Estimates from a network trained on simulations:

When Ru on GaN(0001) is calculated with ML-r2SCAN with HSE06 band edges (remark: this method failed a lab check), the Ec − EF at the interface is 1.78 eV.